Surrogate-model predictions

Within ML-r2SCAN, the interstitial Mn atom, q = +2 in TiO2 [P42/mnm] (rutile) is found to have a migration barrier of 0.84 eV.
Within ML-predicted HSE06, interstitial carbon diffusion in GaP [F-43m] (zinc-blende, charge -2) is found to have a diffusion barrier of 1.22 eV.
I_int with charge -1 in MgO [Fm-3m] (rock-salt) was studied in ML-r2SCAN, where its energy barrier for diffusion (excluding formation) equals 1.68 eV.
Within ML-r2SCAN, Ru migration by the interstitial mechanism in Al2O3 [C2/m] (θ-phase, charge +2) is found to have a migration enthalpy of 1.35 eV.
Re_Zn + V_Zn complex [-2] in ZnO (wurtzite) was studied in ML-predicted HSE06, where its hopping barrier for long-range diffusion equals 1.74 eV.
Within estimated r2SCAN, diffusing F interstitials in charge state +1 in Ge (diamond-cubic) is found to have a migration barrier of 1.26 eV.
Mn(i) with charge +3 in LiTaO3 [R3c] (rhombohedral) was studied in estimated r2SCAN, where its migration barrier equals 1.55 eV.
As_O–V_O pair in charge state -1 in garnet Y3Al5O12 was studied in ML-r2SCAN, where its migration enthalpy equals 3.61 eV.
Re hopping via vacancies in Si [Fd-3m] (diamond-cubic, on Si's site, paired with a vacancy of Si, charge -1) was studied in estimated r2SCAN, where its long-range migration barrier equals 2.1 eV.
Within ML-estimated r2SCAN, the +2 state of interstitial Ge in SnO2 (rutile) is found to have a migration barrier of 0.82 eV.
Within estimated r2SCAN, Fe migration by the interstitial mechanism in HfSiO4 [I41/amd] (zircon-type, charge +1) is found to have a hopping barrier for long-range diffusion of 0.53 eV.
Cl substituting O and migrating via a O vacancy, q = +1 in ZrO2 [P42/nmc] (tetragonal) was studied in ML-estimated r2SCAN, where its migration barrier equals 3.52 eV.